{"formula": "Mg2ZrTiO6", "sg": "P21/c", "xc": "ML-r2SCAN", "remark": "without LO-TO splitting", "ω_max(Γ) [1/cm]": 782}
{"formula": "Li4O(O2)", "sg": "P2_12_12", "xc": "ML-r2SCAN", "remark": "without LO-TO splitting", "ω_max(Γ) [1/cm]": 820}
{"formula": "cesium perchlorate", "sg": "F-43m", "xc": "ML-r2SCAN", "remark": "without LO-TO splitting", "ω_max(Γ) [1/cm]": 1103}
{"formula": "Ba6Ga7O16", "sg": "P4/mbm", "xc": "ML-r2SCAN", "remark": "without LO-TO splitting", "ω_max(Γ) [1/cm]": 771}